Calculated results with some random noise added

- alpha-Ge, C on a lattice site complexed with S on a lattice site (CGe–SGe): approximate HSE binding energy of the complex ((C(Ge)-S(Ge))^0 formed from C(Ge)^0 + S(Ge)^0, > 0 is attractive) 0.72 eV
- m-HfO2, Lu substituting for Hf complexed with N substituting for O (LuHf–NO): approximate HSE (remark: the host may rearrange around Lu_Hf–N_O(+3); the host may rearrange around Lu_Hf–N_O(+2)) (+2/+3) level relative to the valence band maximum 1.39 eV